ML estimates for known or invented materials (not calculations):

Sn4Mg3ScSr2 (P-4m2)
functional: ML-r2SCAN
ħω_p: 3.68 eV

AuCuLa4C2 (P-6m2)
functional: ML-r2SCAN
ħω_p: 2.26 eV

GaPt2Ca2 (Immm)
functional: ML-r2SCAN
ħω_p: 4.72 eV

CuInHf4C2 (P-6m2)
functional: ML-r2SCAN
ħω_p: 3.68 eV

Ni2ZrSc3 (Pmc21)
functional: ML-r2SCAN
ħω_p: 2.14 eV

Ni15Ga2Zn (C2/m)
functional: ML-r2SCAN
ħω_p: 4.59 eV

La8NSe4In3 (R-3m)
functional: ML-r2SCAN+rVV10
ħω_p: 1.95 eV

Pt6Ti2Ge (Fm-3m)
functional: ML-r2SCAN
ħω_p: 2.02 eV

Ir4VTa3 (P2/m)
functional: ML-r2SCAN
ħω_p: 5.03 eV

ZrFe6Cu2Ge3 (P4/mmm)
functional: ML-r2SCAN
ħω_p: 3.20 eV

Zr2Si3Te (Cmcm)
functional: ML-r2SCAN
ħω_p: 3.17 eV

Ir6WNb (P4/mmm)
functional: ML-r2SCAN
ħω_p: 5.40 eV

Fe3Ge (Pm-3n)
functional: ML-r2SCAN
ħω_p: 4.78 eV

AlYBa2 (P4mm)
functional: ML-r2SCAN
ħω_p: 1.99 eV

AgNa6Br8 (Fm-3m)
functional: ML-r2SCAN+rVV10
ħω_p: 1.00 eV

CuTi2C (P63/mmc)
functional: ML-r2SCAN
ħω_p: 3.34 eV

Cu21Zn5Al8Sr4 (F222)
functional: ML-r2SCAN
ħω_p: 4.29 eV

Pr2Ga3Si2Mo2Rh3 (P-6m2)
functional: ML-r2SCAN
ħω_p: 3.02 eV

La3Zn8Os3 (C2/m)
functional: ML-r2SCAN
ħω_p: 2.81 eV

Au5Pd2Ba12 (C2/m)
functional: ML-r2SCAN
ħω_p: 1.67 eV

Zr2ScTe2 (I4/mmm)
functional: ML-r2SCAN+rVV10
ħω_p: 3.19 eV

Fe2Zr3 (I4/mmm)
functional: ML-r2SCAN
ħω_p: 3.53 eV

Ir5NiTa (Cmcm)
functional: ML-r2SCAN+rVV10
ħω_p: 4.41 eV

AgSb3Te2 (P-3m1)
functional: ML-r2SCAN+rVV10
ħω_p: 4.60 eV